Approximate values from a learned model for possibly hypothetical materials (not calculations).

Calculations on single-layer GaTe supported on ZrSiS with ML-r2SCAN+rVV10 with HSE06 band edges (remark: this method failed a lab check) yield a Schottky barrier to the conduction band of 1.2 eV.

Calculations on a sulfur atom occupying a nitrogen lattice site in Hf₄LuN₃Sb₉Sc₃Zn₄ [P1] with ML-HSE06 (remark: further charges may be stable) yield a (+/0) defect level above the top of the valence band of 0.5 eV.

Calculations on AgPbBrF2 [P21/m] with ML-r2SCAN+rVV10 yield a ΔHf of -1.6 eV/atom.

With ML-r²SCAN, we obtain for Er₄NP₆Zn₄ [Fm3̄m] a shear modulus μ of 50 GPa.